A machine-learned model estimated all of the following values to approximate the stated functional; they are not calculations or measurements. Some random noise has been added.

Here the relaxed separation work (lower of the values for leaving the impurity on the film or on the substrate) for a film of Y(0001) on β-YF3-type YF3(010) with an amount of Cr equivalent to 1.20 ML at the interface (remark: this method failed a lab check: a work of adhesion's change between two substrates) is given by ML-r2SCAN+rVV10 as 0.86 J/m².
Within ML-r2SCAN, the interface segregation energy (lowest-energy interface site minus semiconductor bulk site) for interstitial Zn in the interfacial region of Ni3Si (Cu3Au type)/Ge(110) (remark: an idealized interface) comes to about -2.1 eV.
The ML-r2SCAN functional places the bulk-to-interface segregation energy for Be on a host lattice site placed at the CoSi2-on-Ge(111) interface (remark: an idealized interface) at -0.2 eV.
For reference, the ML-HSE06 defect-pair binding energy for the nearest-neighbour pair of the Cl-on-O substitution and Sn occupying one Hf site in hafnon, HfSiO4 (remark: all defects neutral) is 1.02 eV.
With ML-r2SCAN, the segregation energy for Ga on a host lattice site at the junction of Ni3Ge and Si(001) (remark: an idealized interface) is -0.7 eV.
The defect binding energy (pair and separate parts all uncharged, positive means bound) that ML-HSE06 assigns to the O_i defect directly beside Na substituting for In in bixbyite In2O3 is about 1.5 eV.
Based on ML-r2SCAN, the segregation energy per atom (most stable interface position minus a position inside the semiconductor) for a single Mg atom replacing Si sitting between the Lu (hcp) film and the Si(001) surface (remark: an idealized interface) is estimated at -2.7 eV.
For a layer of Ag(001) on a substrate of IrO2(100) (rutile structure) with 4.7 C atoms per square nanometre sandwiched between them (remark: not checked against measurements), the work of separation at the ML-r2SCAN level of theory is about 0.3 J/m2.
For the O monovacancy directly beside a single Ni atom replacing Ti in SrTiO3, ML-HSE06 gives the defect binding energy (pair and separate parts all uncharged, positive means bound) as 3.89 eV.
Checked the ML-HSE06 binding energy (drop in energy from two distant neutral defects to one neutral pair) for the Ti_i defect in the first coordination shell of Ti occupying one Ge site in Ge and got about 1.49 eV.
Estimated neutral-pair binding energy for the nearest-neighbour pair of interstitial Co and Cr occupying one Si site in SiGe, ordered as zinc blende (the real alloy is random) (ML-HSE06): about 2.20 eV.
The defect binding energy (pair and separate parts all uncharged, positive means bound) that ML-HSE06 assigns to a substitutional S atom and an extra O atom between lattice sites on neighbouring sites in germanium is 1.37 eV.
